Surrogate-model predictions

ML-predicted HSE06 predicts that a single F interstitial as a nearest neighbour of a vacancy left by a missing N atom in wurtzite GaN [P63mc] (remark: shallow levels aren't counted) has a transition level below conduction band (+2/0) of 2.01 eV.
ML-predicted HSE06 predicts that S on the N site next to an extra, interstitial H atom in beta-Si3N4 (remark: shallow levels aren't counted) has a E_C − ε(+2/0) of 3.5 eV.